Q: What does ML-HSE06 with spin–orbit coupling give for the interface of Cd0.25Zn0.75Te with Ga0.875In0.125Sb on InP(001) (remark: this method failed a lab check)?
A: The hole barrier from Zn0.75Cd0.25Te into In0.125Ga0.875Sb is -0.77 eV.

Task: estimate the ML-HSE06 with spin–orbit coupling result for the interface of Mg0.375Cd0.0625Zn0.5625O with Ga0.8125Al0.1875N on AlN(0001) (remark: this method failed a lab check).
Answer: hole barrier from Mg0.375Cd0.0625Zn0.5625O into Al0.1875Ga0.8125N -0.09 eV

Q: What does ML-HSE06 with spin–orbit coupling give for the interface of Zn0.5Mg0.5S0.625Se0.375 with In0.125Al0.1875Ga0.6875As on Al0.9375Ga0.0625As(001) (remark: this method failed a lab check)?
A: The hole barrier from Zn0.5Mg0.5S0.625Se0.375 into In0.125Al0.1875Ga0.6875As is -1.66 eV.

Task: estimate the ML-HSE06 with spin–orbit coupling result for the interface of Ga0.4375In0.5625As with Zn0.25Cd0.75Se0.875Te0.125 on InAs(001) (remark: this method failed a lab check).
Answer: hole barrier from In0.5625Ga0.4375As into Zn0.25Cd0.75Se0.875Te0.125 0.70 eV

Task: estimate the ML-HSE06 with spin–orbit coupling result for the interface of In0.5Al0.4375Ga0.0625As with Hg0.5Cd0.5S0.625Se0.375 on InP(001) (remark: this method failed a lab check).
Answer: hole barrier from In0.5Al0.4375Ga0.0625As into Hg0.5Cd0.5S0.625Se0.375 0.44 eV

Task: estimate the ML-HSE06 with spin–orbit coupling result for the interface of GaSb0.6875P0.3125 with Ga0.3125In0.6875P on GaAs(001) (remark: this method failed a lab check).
Answer: hole barrier from GaP0.3125Sb0.6875 into In0.6875Ga0.3125P 1.12 eV

Task: estimate the ML-HSE06 with spin–orbit coupling result for the interface of In0.1875Al0.6875Ga0.125N with AlN on CdO(0001) (remark: this method failed a lab check).
Answer: hole barrier from In0.1875Al0.6875Ga0.125N into AlN 0.15 eV

Task: estimate the ML-HSE06 with spin–orbit coupling result for the interface of InP with Al0.625Ga0.375As0.4375Sb0.5625 on InP(001) (remark: this method failed a lab check).
Answer: hole barrier from InP into Al0.625Ga0.375As0.4375Sb0.5625 -0.65 eV